Surrogate-model predictions for known or invented materials (not calculations)

Compound, Space group, Theory, Energy of the next conduction band above the lowest one [eV]
trigonal K₃BiAs₂O₈, "P3̄m1, no. 164", ML-r²SCAN, 1.70